1. glassy Si20.5La18.1O47.9N13.5: ML-r2SCAN+rVV10 (remark: a learned potential made the glass) density 4.7 g/cm³